Estimates, from a fitted model

Each compound, then its ML-estimated volume per atom [Å³]
PrTiCo₁₁: 12.99
ZnH₇CBrN₂O₆: 10.45
CePS₄: 23.5
Ga₇Sn₃Ti₁₅: 17.22
hexagonal Eu₃I₂Cl₃O₆ (P6₃/m, #176): 18.44
CuRuF₆: 12.63
NdCo₀.₉₉Zn₀.₀₁O₂.₉₈₅: 10.70
SiH₆C₂SCl₃O: 15.82
LuSiRu: 17.03
La2Ge5: 22.5
RbNiBi₃: 30.7
Ca₃Pt₂Zn₂As₄: 21.0
Ba₄Mo₃F₂₂: 15.03
RbP₂H₇C₂S₆: 17.17
tetragonal CaIF (P4/nmm, #129): 24.8
MnP₂Pb₅O₁₁: 15.10
P₂W₃C₁₅O₁₅: 17.28
TmAu₄: 18.36
Ba₄Y₄Zn₃PtO₁₅: 14.32
LiNi₂Ge: 11.26
Hf₆Ti₂S₄H₄Br₅: 17.11
CaRh₃C: 14.11
NaGd₂TaSe₄O₈: 16.51
BaTi₀.₂Zr₀.₈O₃: 14.31
LaMo₆O₁₂: 11.66
Ca0.84Cd0.16CO3: 11.81
TiSeO: 17.16
Ho₀.₉₆Er₀.₀₄: 31.1
orthorhombic CeCo₂Si₈ (Pbam, #55): 14.78
LiMgInO₃: 10.28
orthorhombic Ba₀.₉₈Fe₀.₀₂NaGaSe₃ (Pnma, #62): 28.4
HgCa2MgSi2O8: 12.46